Output of a DFT surrogate for possibly hypothetical materials (not first-principles results)

| Crystal | Space group | Case | Theory | Remark | Result |
|---|---|---|---|---|---|
| CsVO2(SeO3) | P21 | - | ML-r²SCAN | - | F_vib(298 K) 21 meV/atom |
| AlAs1−xSbx (x = 0.5)/InxAl1−xAs (x = 0.25) heterojunction on InAs(001) | - | - | ML-HSE06 + spin-orbit coupling | - | estimated band gap of the first layer 1.35 eV |
| RbGe | P212121 | - | ML-r²SCAN+rVV10 | - | C12 8 GPa |
| PuCu2Hg2I4O17 | P21/m | - | ML-r²SCAN+rVV10 shifted to the HSE06 gap | - | direct optical absorption onset E_onset at 1 μm⁻¹ 3.27 eV |
| CdC10N2H8Cl2 | Cmmm | - | ML-r²SCAN+rVV10 | - | E_coh 4.92 eV/atom |
| Sc4ZnSn | P4/mcc | - | ML-r²SCAN | - | absorption cross section per unit volume of a small sphere in water from 700 to 1350 nm 6.94 μm²/μm³ |
| C7H11NbO3S | Cc | - | ML-r²SCAN+rVV10 | - | bulk modulus B 12 GPa |
| Cd2PdNpO6 | C2/m | - | ML-r²SCAN | - | density-of-states mass of conduction electrons 4.1 mₑ |
| Zr64Y21Si8Cu7 amorphous alloy | - | - | ML-r²SCAN | a learned potential made the glass | average bond distance 3.217 angstrom |
| Be5(PO4)3F | P63/m | at T = 300 K | ML-r²SCAN | - | κL at 100 nm grain size 8.5 W/(m K) |
| Sc12Co2Pd7Rh12 | C2/m | - | ML-r²SCAN | - | universal anisotropy 0.34 |
| MnCoRuSn | F-43m | - | ML-r²SCAN | - | net spin moment 0.001 μB/atom |